Surrogate-model predictions

Compound & Method & Remark & Work of interfacial separation [J/m2] \\
\hline
TmAu (110) (Pm-3m) on top of TiH2 (101) (I4/mmm) & ML-predicted r²SCAN+rVV10 & - & 1.9 \\
RhSi (100) (P213) on top of Zr (0001) (P63/mmc) & ML-predicted r²SCAN+rVV10 & - & 3.97 \\
I-4 Ni3P(101) on P-6m2 WC(10-11) & ML-predicted r²SCAN+rVV10 & - & 4 \\
RuB2 (001) (Pmmn) on top of TiB2 (10-11) (P6/mmm) & ML-predicted r²SCAN+rVV10 & - & 3.6 \\
Th (100) (Fm-3m) on top of YMg (100) (Pm-3m) & ML-predicted r²SCAN+rVV10 & - & 1.78 \\
P213 PtAl(100) on I-42d SiO2(001) & ML-predicted r²SCAN+rVV10 & this method failed a lab check: work of separation & 2.4 \\
CoPt (101) (P4/mmm) on top of Th2N2Te (101) (I4/mmm) & ML-predicted r²SCAN+rVV10 & this method failed a lab check: work of separation & 1.23 \\
Mg (10-10) (P63/mmc) on top of HoTl (111) (Pm-3m) & ML-predicted r²SCAN+rVV10 & - & 1.57 \\
YbHg (100) (Pm-3m) on top of Ge (111) (Fd-3m) & ML-predicted r²SCAN+rVV10 & this method failed a lab check: work of separation & 2.71 \\
KAs (001) (P212121) on top of MnF2 (110) (P42/mnm) & ML-predicted r²SCAN+rVV10 & - & 0.74 \\
AlP (110) (F-43m) on top of GaGeTe (0001) (R-3m) & ML-predicted r²SCAN+rVV10 & - & 0.21 \\
Hf3Al3C5 (0001) (P63/mmc) on top of B13C2 (0001) (R-3m) & ML-predicted r²SCAN+rVV10 & - & 3.37 \\
FeNi3 (110) (Pm-3m) on top of Ir (111) (Fm-3m) & ML-predicted r²SCAN+rVV10 & - & 4.61 \\
NaBiO3 (0001) (R-3) on top of Sr3P2O8 (0001) (R-3m) & ML-predicted r²SCAN+rVV10 & - & 1.36 \\
MgCu2 (100) (Fd-3m) on top of TbMg (100) (Pm-3m) & ML-predicted r²SCAN+rVV10 & - & 2.47 \\
AuZn (110) (Pm-3m) on top of MgH2 (100) (P42/mnm) & ML-predicted r²SCAN+rVV10 & this method failed a lab check: work of separation & 1.12 \\